Every entry in this file is a machine-learned estimate of what the listed functional would return, not a calculated or measured result. Some random noise has been added.

Method: ML-HSE06; property: interstitial trapping energy; structure: interstitial Na trapped by the Sn4V cluster in Ge (remark: all defects neutral); value: about 0.57 eV.
If ML-HSE06 is used for a vacancy decorated with two Al on adjacent substitutional sites in germanium after capturing the Hf interstitial, the resulting neutral-interstitial binding energy is 2.53 eV.
Q: What is the ML-HSE06 pair dissociation energy (energy needed to split the neutral pair into isolated neutral defects) for the first-neighbour pair formed by a vacancy left by a missing Ge atom and the Hf_Si substitutional defect in SiGe, ordered as zinc blende (the real alloy is random)? A: about 2.2 eV.
The ML-HSE06 value of the neutral-state binding energy for the 1NN complex of Y at a site normally held by Ge with Au at an interstitial site in Ge (Fd-3m) is 2.5 eV.
With the ML-HSE06 functional, the defect binding energy (pair and separate parts all uncharged, positive means bound) for the Au_Si substitutional defect in the first coordination shell of Ru at a site normally held by Ge in SiGe works out to 0.98 eV.
The ML-HSE06 result for the defect binding energy (pair and separate parts all uncharged, positive means bound) of Zn on the Si sublattice paired with the Zn-on-Si substitution at nearest-neighbour distance in silicon is 1.3 eV.
Method: ML-HSE06; property: binding energy (neutral pair relative to its separate neutral parts, positive if bound); structure: SiGe, ordered as zinc blende (the real alloy is random) containing the Mn-on-Ge substitution and Hf at an interstitial site as nearest neighbours; value: about 2.60 eV.
The pair binding energy (energy of the isolated neutral defects minus that of the neutral pair) that ML-HSE06 assigns to Cu at an interstitial site adjacent to a single Ga atom replacing Ge in germanium is 0.88 eV.
In ML-HSE06, the binding energy (energy released when two neutral defects form a neutral pair) associated with the first-neighbour pair formed by Ru on the Si sublattice and the C_i defect in SiGe is 1.9 eV.
Estimated stepwise interstitial binding energy for a vacant site bordered by three Si in substitutional positions in germanium after capturing Hf at an interstitial site (remark: all defects neutral) (ML-HSE06): 3.74 eV.
The short answer is that the ML-HSE06 interstitial trapping energy (energy before capture minus energy after, neutral charge states throughout) for interstitial Sc trapped by a single Sn3V defect in Si (Fd-3m) is about 1.60 eV.
Our ML-HSE06 estimate of the trapping energy (energy released when the neutral cluster binds one more neutral interstitial) for an interstitial B atom bound to the vacancy-centred N4V cluster in silicon is 3.3 eV.
We report the ML-HSE06 pair binding energy (energy of the isolated neutral defects minus that of the neutral pair) for the first-neighbour pair formed by the O interstitial and S at a site normally held by Si in SiGe, ordered as zinc blende (the real alloy is random) as about 0.9 eV.
Result for the nearest-neighbour pair of a single Zr atom replacing Ge and an interstitial C atom in SiGe, ordered as zinc blende (the real alloy is random), ML-HSE06 level, pair binding strength (energy by which the neutral pair lies below its separate neutral constituents): 2.7 eV.
ML-HSE06 puts the binding energy (cost of moving the two defects far apart, all species neutral) for silicon containing substitutional Al on the Si site and N occupying one Si site as nearest neighbours at about 2.28 eV.
The ML-HSE06 prediction for the interstitial binding energy (relative to the existing neutral cluster and a distant neutral interstitial, positive if bound) of silicon containing N at an interstitial site attached to the dopant-decorated vacancy Ga3V is 3.57 eV.
